ML estimates for known or invented materials:

Within ML-DD-RSH-CAM, a native Al interstitial in Sr3Al2As4 (C2/c) (remark: further charges may be stable) is found to have a transition level ε(+/0) measured from the VBM of 1.36 eV. Al on Zn's site in HgZn2S3 (Fdd2) was studied in ML-r²SCAN with HSE06 band edges (remark: further charges may be stable), where its transition level ε(+/0) measured from the VBM equals 2.08 eV. Within ML-DD-RSH-CAM, a Zn antisite on the Al site in ZnAl2O4 (zinc aluminate) (Fd-3m) (remark: further charges may be stable) is found to have a transition level ε(+/0) measured from the VBM of 1.32 eV. Bi on Se's site in Bi2Se3 (P21/c) was studied in ML-r²SCAN+rVV10 with HSE06 band edges (remark: further charges may be stable), where its transition level ε(+/0) measured from the VBM equals 0.80 eV. Within ML-r²SCAN with HSE06 band edges, Si on Ga's site in Ga3AlN4 (Cm) (remark: further charges may be stable) is found to have a transition level ε(+/0) measured from the VBM of 3.70 eV. Si incorporated on the Sc sublattice in huntite-type YSc3(BO3)4 was studied in ML-DD-RSH-CAM (remark: further charges may be stable), where its transition level ε(+/0) measured from the VBM equals 6.95 eV. Within ML-r²SCAN with HSE06 band edges, F incorporated on the S sublattice in K2Zn2HfSeS4 (C2/c) (remark: further charges may be stable) is found to have a transition level ε(+/0) measured from the VBM of 1.58 eV. Ti on Si's site in TiSiO4 (Cmmm) was studied in ML-HSE06 (remark: further charges may be stable), where its transition level ε(+/0) measured from the VBM equals 0.07 eV. O vacancy in Lu3InO6 (Cmc21) was studied in ML-HSE06 (remark: further charges may be stable), where its transition level ε(+/0) measured from the VBM equals 3.29 eV. Within ML-DD-RSH-CAM, a vacant P site in BaGe2P2 (P42mc) (remark: further charges may be stable) is found to have a transition level ε(+/0) measured from the VBM of 0.60 eV. Within ML-DD-RSH-CAM, O vacancy in Dy2O2(O2) (P-3m1) (remark: further charges may be stable; 4f levels left out) is found to have a transition level ε(+/0) measured from the VBM of 2.32 eV. Within ML-r²SCAN with HSE06 band edges, a native S interstitial in MgCd2S3 (Imm2) (remark: further charges may be stable) is found to have a transition level ε(+/0) measured from the VBM of 0.58 eV.